Estimates for ideal, clean interfaces

## P63/mmc MnSb(10-10) on Fm-3m ZrO2(110)
estimated r2SCAN+rVV10 results
remark: this method failed a lab check: work of separation
ideal work of separation: 0.7 J/m^2

## L21 Co$_{2}$FeAl(100) grown on tetragonal FePt(001)
estimated r2SCAN+rVV10 results
ideal work of separation: 5.89 J/m^2

## rhombohedral Ni$_{3}$S$_{2}$(01-12) grown on α-Ta(110)
estimated r2SCAN+rVV10 results
ideal work of separation: 4.05 J/m^2

## C2/m BaBiO3(010) on R-3m KHoS2(10-14)
estimated r2SCAN+rVV10 results
ideal work of separation: 0.99 J/m^2